Q: What does ML-r2SCAN meta-GGA give for MgNi4P2 (space group P42/mnm)?
A: The plasma frequency ωp is 3.48 eV.

Q: What does ML-r²SCAN+rVV10, from the Fermi surface give for Cu5GePd2Se6 (space group No. 148)?
A: The ⟨ωp⟩ is 2.39 eV.